{"compound": "YPd₂Sb", "space_group": "No. 166", "method": "ML-r²SCAN", "unscreened Drude plasma energy [eV]": 3.9}
{"compound": "CuAl₄", "space_group": "No. 87", "method": "ML-r²SCAN", "unscreened Drude plasma energy [eV]": 9.7}
{"compound": "BaRhCdGa", "space_group": "R3m", "method": "ML-r²SCAN", "unscreened Drude plasma energy [eV]": 4.2}
{"compound": "Au2TiZn9", "space_group": "R-3m", "method": "ML-r²SCAN", "unscreened Drude plasma energy [eV]": 3.2}
{"compound": "Mg₂Pt₉Ag", "space_group": "No. 160", "method": "ML-r²SCAN", "unscreened Drude plasma energy [eV]": 5.2}
{"compound": "Y₂Ni₂Ca", "space_group": "No. 127", "method": "ML-r²SCAN", "unscreened Drude plasma energy [eV]": 3.0}
{"compound": "SrMgCu₂Sn", "space_group": "No. 119", "method": "ML-r²SCAN", "unscreened Drude plasma energy [eV]": 4.8}
{"compound": "AlGa₅NiRu₅Pt₈", "space_group": "No. 25", "method": "ML-r²SCAN", "unscreened Drude plasma energy [eV]": 3.5}
{"compound": "MgTi₄PSi₂", "space_group": "No. 187", "method": "ML-r²SCAN", "unscreened Drude plasma energy [eV]": 2.7}
{"compound": "Li₂La₆TaPd₃", "space_group": "No. 42", "method": "ML-r²SCAN", "unscreened Drude plasma energy [eV]": 2.2}
{"compound": "InNiIr₄", "space_group": "No. 160", "method": "ML-r²SCAN", "unscreened Drude plasma energy [eV]": 4.4}
{"compound": "Mg₅Rh₄Pd", "space_group": "No. 123", "method": "ML-r²SCAN", "unscreened Drude plasma energy [eV]": 6.1}
{"compound": "Mg₂CoZn", "space_group": "No. 44", "method": "ML-r²SCAN", "unscreened Drude plasma energy [eV]": 3.5}
{"compound": "Ti₂W₂O₅F₅", "space_group": "No. 38", "method": "ML-r2SCAN+U", "unscreened Drude plasma energy [eV]": 2.1}
{"compound": "Zr2Au2Ga", "space_group": "P4/mbm", "method": "ML-r²SCAN", "unscreened Drude plasma energy [eV]": 3.4}
{"compound": "HfCCu", "space_group": "No. 107", "method": "ML-r²SCAN", "unscreened Drude plasma energy [eV]": 4.8}
{"compound": "Y₂Pd₂Cu", "space_group": "No. 71", "method": "ML-r²SCAN", "unscreened Drude plasma energy [eV]": 3.9}
{"compound": "Ag₂Ti₃TeS₆", "space_group": "No. 38", "method": "ML-r²SCAN", "unscreened Drude plasma energy [eV]": 1.2}
{"compound": "Mg24Ga2Si3Ge9", "space_group": "Pm-3", "method": "ML-r²SCAN", "unscreened Drude plasma energy [eV]": 2.1}
{"compound": "LaYAl₆Ir₄", "space_group": "No. 71", "method": "ML-r²SCAN", "unscreened Drude plasma energy [eV]": 3.7}
{"compound": "Ba₃Ga₁₁", "space_group": "No. 71", "method": "ML-r²SCAN", "unscreened Drude plasma energy [eV]": 4.2}
{"compound": "Y₂Ga₂Se", "space_group": "No. 174", "method": "ML-r²SCAN", "unscreened Drude plasma energy [eV]": 2.4}
{"compound": "Sc6PtSe3S2", "space_group": "C2/m", "method": "ML-r2SCAN+rVV10", "unscreened Drude plasma energy [eV]": 2.6}
{"compound": "GeSb₄Se₇", "space_group": "No. 164", "method": "ML-r²SCAN", "unscreened Drude plasma energy [eV]": 1.4}
{"compound": "Ni₃P₂", "space_group": "No. 115", "method": "ML-r²SCAN", "unscreened Drude plasma energy [eV]": 4.3}
{"compound": "ZrScIn₃Pd₃", "space_group": "No. 146", "method": "ML-r²SCAN", "unscreened Drude plasma energy [eV]": 3.3}
{"compound": "Y₃Co₂Rh₇", "space_group": "No. 65", "method": "ML-r²SCAN", "unscreened Drude plasma energy [eV]": 3.4}
{"compound": "Ti₄NbMn₅", "space_group": "No. 71", "method": "ML-r²SCAN", "unscreened Drude plasma energy [eV]": 4.5}
{"compound": "LaMnTe4", "space_group": "P63/mcm", "method": "ML-r2SCAN+rVV10", "unscreened Drude plasma energy [eV]": 3.4}
{"compound": "Ba₄La₄Al₁₃CuAu", "space_group": "No. 14", "method": "ML-r²SCAN", "unscreened Drude plasma energy [eV]": 1.7}
{"compound": "Hf15Al10Co2Sn3", "space_group": "P4/mmm", "method": "ML-r²SCAN", "unscreened Drude plasma energy [eV]": 2.7}
{"compound": "MgInSn₂Pt₁₂", "space_group": "No. 123", "method": "ML-r²SCAN", "unscreened Drude plasma energy [eV]": 3.1}